Learned estimates of DFT results (not first-principles results)

According to ML-DFT (r2SCAN), In2MgTiS4 (Fddd, #70) has a hydrostatic bulk modulus of 27 GPa.

According to ML-DFT (r2SCAN), La2Pd3CuP4 (P-4m2, #115) has an interband ε2 (0.75 eV) of 39.2.